Estimates for ideal, clean interfaces

[ML-predicted r²SCAN+rVV10] Ru(0001) in contact with W2C(111) (remark: this method has passed no lab check, and failed one on pairs that react): work of separation W_sep = 4.53 J m-2
[ML-predicted r²SCAN+rVV10] Pd5B2(100) [C2/c] deposited on Ir2Si(010) [Pnma]: work of separation W_sep = 3.62 J m-2
[ML-predicted r²SCAN+rVV10] TaAs(001) [I4_1md] deposited on Ba2ZrS4(001) [I4/mmm] (remark: this method failed a lab check: work of separation): work of separation W_sep = 0.3 J m-2
[ML-predicted r²SCAN+rVV10] Fm-3m TaN(100) on Fm-3m PaAs(100): work of separation W_sep = 1.83 J m-2
[ML-predicted r²SCAN+rVV10] CuAu(101) in contact with Ni2Si(101) (remark: this method has passed no lab check, and failed one on pairs that react): work of separation W_sep = 2.96 J m-2
[ML-predicted r²SCAN+rVV10] Pm-3m ScPt(111) on P63/mmc K3Sb(0001) (remark: this method failed a lab check: work of separation): work of separation W_sep = 0.86 J m-2
[ML-predicted r²SCAN+rVV10] ScPd3(111) [Pm-3m] deposited on ZnPdF6(0001) [R-3] (remark: this method failed a lab check: work of separation): work of separation W_sep = 3.97 J m-2
[ML-predicted r²SCAN+rVV10] LaOF(101) [P4/nmm] deposited on BaZrO3(100) [Pm-3m]: work of separation W_sep = 1.22 J m-2
[ML-predicted r²SCAN+rVV10] SrF2(111) [Fm-3m] deposited on CuInSe2(101) [I-42d]: work of separation W_sep = 0.24 J m-2
[ML-predicted r²SCAN+rVV10] PdHg(111) [P4/mmm] deposited on BiOBr(001) [P4/nmm] (remark: this method failed a lab check: work of separation): work of separation W_sep = 0.57 J m-2
[ML-predicted r²SCAN+rVV10] TaSi2(0001) [P6_422] deposited on Ba2Nb5O9(001) [P4/mmm]: work of separation W_sep = 1.9 J m-2
[ML-predicted r²SCAN+rVV10] Cu3NbS4(110) [P-43m] deposited on OsSb2(110) [Pnnm]: work of separation W_sep = 0.91 J m-2
[ML-predicted r²SCAN+rVV10] R-3m MoB2(10-14) on Fm-3m LaSe(100): work of separation W_sep = 2 J m-2
[ML-predicted r²SCAN+rVV10] SrAgP(0001) [P6_3/mmc] deposited on Bi2O2Se(101) [I4/mmm]: work of separation W_sep = 1 J m-2
[ML-predicted r²SCAN+rVV10] Ni3Si(110) [Pm-3m] deposited on FeNi3(100) [Pm-3m]: work of separation W_sep = 5.09 J m-2
[ML-predicted r²SCAN+rVV10] Nb(110) in contact with Ta-terminated tungsten carbide-type TaN(10−12) (remark: this method has passed no lab check, and failed one on pairs that react): work of separation W_sep = 4.01 J m-2